triclinic TiGe₃RuO₁₀ (010) surface in P1̄, #2; ML-DFT-r2SCAN; specific surface energy: 1.05 J/m2
tetragonal Ta₃Ga in P4/mmm, #123; ML-optB86b-vdW; formation energy: -0.13 eV/atom
LaScO₃(001) (Pnma) covered by ZnCr₂O₄(110) (Fd3̄m); ML-r²SCAN+rVV10 with HSE06 band edges; hole barrier from ZnCr₂O₄ into LaScO₃: 1.02 eV
AlCa on amorphous HfSiO4; ML-DFT-r2SCAN (remark: a learned potential made the glass); work of adhesion W_ad for rigid separation: 2.18 J/m2